MgMn$_{2}$SnN$_{4}$ (space group I-42m), magnesium hopping between interstitial positions, ion charge: 2, path: the easiest by ML-HSE06 on a learned potential's paths => migration energy barrier 1.1 eV
MnZn$_{7}$ (space group Fm-3m), zinc hopping between interstitial positions, path: the easiest by ML-r²SCAN on a learned potential's paths => migration energy barrier 0.0 eV
SrBiBS$_{4}$ (space group C2/m), sulfur hopping between interstitial positions, path: the easiest by ML-r²SCAN on a learned potential's paths => migration energy barrier 0.4 eV
TaTi$_{4}$N$_{3}$ (space group P6$_{3}$/mmc), nitrogen hopping between interstitial positions, path: the easiest by ML-r²SCAN on a learned potential's paths => migration energy barrier 2.2 eV
Ti5GaSi2 (space group I4/mcm), Ga migration by the vacancy mechanism, path: the easiest by ML-r²SCAN on a learned potential's paths => migration energy barrier 1.9 eV
Ti$_{2}$Cd$_{2}$B$_{3}$ (space group Cmcm), boron hopping between interstitial positions, path: the easiest by ML-r²SCAN on a learned potential's paths => migration energy barrier 1.1 eV
GaN (space group P63mc), Ga migration by the interstitial mechanism, charge: 3, path: the easiest by ML-r²SCAN on a learned potential's paths => migration energy barrier 0.7 eV
InGa$_{3}$N$_{4}$ (space group Cm), indium vacancy migration, ion charge: 3, path: the easiest by ML-HSE06 on a learned potential's paths => migration energy barrier 1.2 eV
Ca$_{3}$Sn$_{2}$Te$_{7}$ (space group Cmcm), calcium hopping between interstitial positions, ion charge: 2, path: the easiest by ML-HSE06 on a learned potential's paths => migration energy barrier 0.7 eV
CdTe (space group F-43m), cadmium hopping between interstitial positions, ion charge: 2, path: the easiest by ML-HSE06 on a learned potential's paths => migration energy barrier 0.5 eV
Ca2Bi2O5 (space group Pnma), Ca migration by the vacancy mechanism, charge: 2, path: the easiest by ML-r²SCAN on a learned potential's paths => migration energy barrier 1.2 eV
ZrRuP (space group Imma), P migration by the interstitial mechanism, path: the easiest by ML-r²SCAN on a learned potential's paths => migration energy barrier 1.3 eV
FeSi (space group P2$_{1}$3), iron vacancy migration, ion charge: 2, path: the easiest by ML-r²SCAN on a learned potential's paths => migration energy barrier 2.4 eV
LaYGa$_{2}$O$_{6}$ (space group C2/c), yttrium vacancy migration, ion charge: 2, path: the easiest by ML-r²SCAN on a learned potential's paths => migration energy barrier 2.5 eV
Ta$_{4}$ZnGaBN (space group P6$_{3}$/mmc), zinc vacancy migration, path: the easiest by ML-r²SCAN on a learned potential's paths => migration energy barrier 0.9 eV
CdAl$_{2}$As$_{2}$Te (space group Cmc2$_{1}$), cadmium hopping between interstitial positions, ion charge: 2, path: the easiest by ML-r²SCAN+rVV10 on a learned potential's paths => migration energy barrier 0.3 eV